Estimates, from a fitted model

compound | ML-estimated hardness [GPa]
Sc2Rh2Cu4B (Fm-3m) | 7.2
NbTa0.85Br0.15TiVZr | 4.4
Ru1.35Pd0.65 | 2.6
Gd2.98Nd0.02Sc1.994Cr0.006Ga3O12 | 12
Li3V | 0.50
Co2SnP | 6.9
Ca0.05Eu0.95O | 5.4
Ge0.7425Pt0.2475Rb0.08Se2 | 1.5
Cu0.87Ru0.13 | 3.4
Nb2In0.9Al0.1N | 3.7
Hf1.3Ni2Sn1.7 (P42/mnm) | 7.2
Ag0.85Pd0.15F | 1.1
Ca(GaC)2 | 9
TaMnNbMoW | 7.0
LuSiPd3 | 5.8
magnesium monofluoride | 3.4